Output of a DFT surrogate for materials that may not exist (not first-principles results)

Q: What does ML-HSE06 give for PrCoBi2O6 (P4mm) (remark: 4f levels left out)?
A: The estimated band gap is 2.1 eV.